Surrogate-model predictions

Within surrogate r2SCAN+rVV10, trigonal Ti2O(01-11) deposited on tetragonal Nb5Se4(110) is found to have a work of separation of 1.98 J m-2.
tetragonal HfH2(101) deposited on orthorhombic Pd3Te2(010) was studied in surrogate r2SCAN+rVV10, where its work of separation equals 2.01 J m-2.
Within surrogate r2SCAN+rVV10, I4/m Ga2Te5(100) on Pmn21 Cu2HgSiSe4(010) is found to have a work of separation of 0.31 J m-2.
Within surrogate r2SCAN+rVV10, rhombohedral Mo3Te4(10-11) deposited on cubic HfN(100) is found to have a work of separation of 1.59 J m-2.
Within surrogate r2SCAN+rVV10, Ni(111) on PdCoO2(01−12) (delafossite structure) (remark: this method has passed no lab check, and failed one on pairs that react) is found to have a work of separation of 2.67 J m-2.
Within surrogate r2SCAN+rVV10, Pm-3m SmRh(100) on Pnma Ca2Sn(100) (remark: this method failed a lab check: work of separation) is found to have a work of separation of 2.22 J m-2.
Im-3m W(110) on Pm-3m Sc3InN(110) was studied in surrogate r2SCAN+rVV10, where its work of separation equals 2.77 J m-2.
tetragonal FePt(101) deposited on orthorhombic PbBr2(100) was studied in surrogate r2SCAN+rVV10 (remark: this method failed a lab check: work of separation), where its work of separation equals 0.8 J m-2.
Within surrogate r2SCAN+rVV10, hexagonal Zr(0001) deposited on cubic Co2FeAl(110) is found to have a work of separation of 4.17 J m-2.
Within surrogate r2SCAN+rVV10, Pm-3m Ti3AlC(110) on P6222 NbSi2(10-10) is found to have a work of separation of 4.44 J m-2.
Within surrogate r2SCAN+rVV10, cubic InP(110) deposited on cubic BeTe(110) is found to have a work of separation of 1.5 J m-2.
hexagonal TiSe(10-10) deposited on trigonal Ag2F(01-11) was studied in surrogate r2SCAN+rVV10, where its work of separation equals 1.5 J m-2.
cubic Mg2Si(110) deposited on tetragonal BaHCl(001) was studied in surrogate r2SCAN+rVV10, where its work of separation equals 0.58 J m-2.
P-6m2 GaSe(0001) on P-3m1 SrMg2As2(0001) was studied in surrogate r2SCAN+rVV10, where its work of separation equals 0.32 J m-2.
Imma MgB7(011) on Pnnm FeP2(010) was studied in surrogate r2SCAN+rVV10, where its work of separation equals 2.47 J m-2.
I4122 CdAs2(100) on P-3m1 BaMg2Sb2(0001) was studied in surrogate r2SCAN+rVV10, where its work of separation equals 0.83 J m-2.
cubic NdZn(110) deposited on monoclinic Cu2SiS3(010) was studied in surrogate r2SCAN+rVV10 (remark: this method failed a lab check: work of separation), where its work of separation equals 1.87 J m-2.
Within surrogate r2SCAN+rVV10, cubic Ni3Si(111) deposited on cubic Li(110) is found to have a work of separation of 2.24 J m-2.
orthorhombic TiSi(001) deposited on cubic Li(111) was studied in surrogate r2SCAN+rVV10, where its work of separation equals 1.88 J m-2.
cubic LaTe(100) deposited on cubic Pt(110) was studied in surrogate r2SCAN+rVV10, where its work of separation equals 3.13 J m-2.
tetragonal NbPd3(101) deposited on orthorhombic Hf3AlN(001) was studied in surrogate r2SCAN+rVV10, where its work of separation equals 3.97 J m-2.
cubic ZrB12(100) deposited on cubic TiW(100) [bcc (100)] was studied in surrogate r2SCAN+rVV10, where its work of separation equals 5.32 J m-2.
Cmcm HfSi2(001) on P42/mnm GeO2(100) was studied in surrogate r2SCAN+rVV10 (remark: this method failed a lab check: work of separation), where its work of separation equals 1.71 J m-2.
cubic HfC(100) deposited on cubic HfW2(100) was studied in surrogate r2SCAN+rVV10, where its work of separation equals 3.77 J m-2.